# A fitted model's guesses (not first-principles results)

Ti2SeO6 [Pbcn]; ML-HSE06; static dielectric constant κ: 52